Output of a DFT surrogate for real and hypothetical materials (not first-principles results)

Fr5TaTe4F2 (space group Amm2) by ML-r2SCAN+rVV10 => electron effective mass m* 1.10 mₑ
Ni2ZrHfF12 (space group I4/m, No. 87) by ML-r2SCAN+U => electron effective mass m* 19.8 mₑ
Cu6Si4Ag2O15 (space group P6_3, No. 173) by ML-r2SCAN => electron effective mass m* 17.9 mₑ
Cs3K5Al2H10Pd5 (space group P2_1/c, No. 14) by ML-r2SCAN => electron effective mass m* 1.08 mₑ
MnDy2La4S7O3 (space group P2_1/m, No. 11) by ML-r2SCAN => electron effective mass m* 1.05 mₑ
MgCeN2 (space group R-3m, No. 166) by ML-r2SCAN => electron effective mass m* 11.8 mₑ
Cd3Ba3P8 (space group P4_12_12, No. 92) by ML-r2SCAN, without spin-orbit coupling => electron effective mass m* 0.82 mₑ
HfOS (hafnium oxysulfide) (space group P2_13, No. 198) by ML-r2SCAN => electron effective mass m* 1.32 mₑ
BaZr2O5 (space group Pnma) by ML-HSE06 with spin-orbit coupling where it matters, over all directions => electron effective mass m* 1.15 mₑ
Y5RbS8 (space group C2/m, No. 12) by ML-r2SCAN+rVV10 => electron effective mass m* 0.83 mₑ
FeK2S3 (space group P-1, No. 2) by ML-r2SCAN+rVV10 => electron effective mass m* 6.8 mₑ
WTaAlO7 (space group P2_1/c, No. 14) by ML-HSE06 with spin-orbit coupling where it matters, over all directions => electron effective mass m* 1.23 mₑ
TmNdSi3S6 (space group P2/m, No. 10) by ML-r2SCAN+rVV10 => electron effective mass m* 0.62 mₑ
BiGa7In2N10 (space group Pna2_1, No. 33), carriers: electrons by ML-HSE06 with spin-orbit coupling where it matters, over all directions => electron effective mass m* 0.29 mₑ
SrBaAt2F2 (space group Pmmn, No. 59) by ML-r2SCAN+rVV10 => electron effective mass m* 0.43 mₑ
TcHICl6 (space group P1) by ML-r2SCAN+rVV10 => electron effective mass m* 15.0 mₑ